| Crystal | Symmetry | System | Method | Remark | Result |
|---|---|---|---|---|---|
| orthorhombic NaCl·H2O | Pmma | neutral Na vacancy, Na-rich | ML-r2SCAN meta-GGA | - | E_f 5.29 eV |
| monolayer GeSe on TiC(100) | - | - | ML-r²SCAN+rVV10 with HSE06 band edges | this method failed a lab check | electron Schottky barrier 1.25 eV |
| amorphous Y2O3-WO3-SnO2-Ga2O3 (32.6 mol% WO3, 19.3 mol% SnO2 and 3.7 mol% Ga2O3, balance Y2O3) | - | - | ML-r²SCAN with HSE06's shift | a learned potential made the glass; this method failed a lab check | predicted optical band gap Eg from the Tauc plot 4.28 eV |
| amorphous In2O3-Al2O3-Ta2O5 (22 mol% Al2O3 and 20 mol% Ta2O5, balance In2O3) | - | - | ML-r²SCAN+rVV10 | a learned potential made the glass | mass density (ρ) 6.60 g/cm3 |
| BaZrS3 | Pnma | (211) surface, from the bulk band edges | ML-HSE06 hybrid DFT | - | ionization potential (IP) 6.42 eV |
| triclinic Sr2Fe2AsO3 | P-1 | - | ML-r2SCAN meta-GGA | - | bulk modulus B 83 GPa |
| tetragonal BeCdSn2As4 | I-4 | Al substituting for Sn | ML-r²SCAN+rVV10 with HSE06 band edges | further charges may be stable | (0/−1) thermodynamic transition level above the valence band edge 0.01 eV |
| Mg3HgSe4 | P-43m | Al on Mg's site, in the growth that favours it most | ML-r²SCAN+rVV10 with HSE06 band edges | further charges may be stable | formation energy (EF = Eg/2) -0.29 eV |
| gold (001) on magnesium carbonate (10−14) | - | - | ML-r²SCAN+rVV10 | this method failed a lab check | ideal work of separation 0.47 J/m2 |
| monoclinic C8H16GeO9As2 | C2/c | - | ML-r²SCAN+rVV10 | - | electron effective mass 1.56 m₀ |
| tin (100) on polar orthorhombic hafnia-type zirconia (110) | - | - | ML-r²SCAN+rVV10 | this method failed a lab check | ideal work of separation 0.82 J/m2 |
| monoclinic KNi2F5 | P21/c | - | ML-HSE06 hybrid DFT | - | predicted bandgap 5.91 eV |
| amorphous SiO2-Nb2O5-Al2O3 (21.6 mol% Nb2O5 and 13.5 mol% Al2O3, balance SiO2) | - | - | ML-r²SCAN+rVV10 | a learned potential made the glass | mass density (ρ) 3.00 g/cm3 |
| cubic Ca3Ti5O12 | Ia-3d | - | ML-HSE06, on the structure from r²SCAN+U | - | ε_inf 4.43 |
| ScPt on top of SiGe (110) | - | - | ML-r2SCAN meta-GGA | - | specific interface energy γi 0.46 J/m2 |
| monoclinic C7H12SnN5O3 | P21/m | - | ML-r²SCAN+rVV10 | - | predicted bandgap 2.15 eV |